Machine-learning estimates, not calculations

Crystal & Symmetry & System & Functional & Migration barrier [eV] \\
\hline
cubic SiC (carborundum) & F$\bar{4}$3m & bismuth interstitial migration, 3C, +5 charge state & surrogate HSE06 & 4.11 \\
monoclinic ordered Hf$_{0.5}$Zr$_{0.5}$O$_2$ & Pc & phosphorus interstitial migration, ordered ferroelectric, +1 charge state & surrogate r2SCAN & 1.35 \\